{"compound": "(101) monoclinic Y3FeSn3 surface", "space_group": "C2/m", "method": "ML-r2SCAN", "specific surface energy [J m⁻²]": 1.00}
{"compound": "(110) cubic ScZrFeCu surface", "space_group": "F-43m", "method": "ML-r2SCAN", "specific surface energy [J m⁻²]": 1.60}
{"compound": "(001) orthorhombic SrHfZrOs3PdAl2 surface", "space_group": "Pmmn", "method": "ML-PBEsol", "specific surface energy [J m⁻²]": 0.29}
{"compound": "(100) cubic Ba3MgN surface", "space_group": "Pm-3m", "method": "ML-r2SCAN+rVV10", "specific surface energy [J m⁻²]": 0.41}